Compound, Symmetry, System, Method, E_f [eV]
AuAlS2, Cmme, "neutral S vacancy, S-rich", ML-r2SCAN+rVV10, 2.84